Learned estimates of DFT results (not calculations):

interface of Si<sub>1−x</sub>Ge<sub>x</sub> (x = 0.78125) with Si<sub>1−x</sub>Ge<sub>x</sub> (x = 0.90625) on a (001) Si<sub>0.40625</sub>Ge<sub>0.59375</sub> substrate | ML-HSE06+SOC (remark: this method failed a lab check) | electron barrier from Si<sub>0.21875</sub>Ge<sub>0.78125</sub> into Si<sub>0.09375</sub>Ge<sub>0.90625</sub> 0.0 eV
interface of GaAs<sub>1−x</sub>P<sub>x</sub> (x = 0.0625) with In<sub>0.625</sub>Al<sub>0.125</sub>Ga<sub>0.25</sub>As<sub>0.5</sub>P<sub>0.5</sub> on a (001) GaAs substrate | ML-HSE06+SOC (remark: this method failed a lab check) | electron barrier from GaAs<sub>0.9375</sub>P<sub>0.0625</sub> into In<sub>0.625</sub>Al<sub>0.125</sub>Ga<sub>0.25</sub>As<sub>0.5</sub>P<sub>0.5</sub> -0.1 eV
interface of MgO with Al<sub>x</sub>Ga<sub>1−x</sub>N (x = 0.75) on a (0001) GaN substrate | ML-HSE06+SOC (remark: this method failed a lab check) | electron barrier from MgO into Al<sub>0.75</sub>Ga<sub>0.25</sub>N -0.2 eV
interface of Al<sub>x</sub>Ga<sub>1−x</sub>P (x = 0.8125) with AlAs<sub>1−x</sub>P<sub>x</sub> (x = 0.8125) on a (001) AlAs<sub>0.75</sub>P<sub>0.25</sub> substrate | ML-HSE06+SOC (remark: this method failed a lab check) | electron barrier from Al<sub>0.8125</sub>Ga<sub>0.1875</sub>P into AlAs<sub>0.1875</sub>P<sub>0.8125</sub> 0.0 eV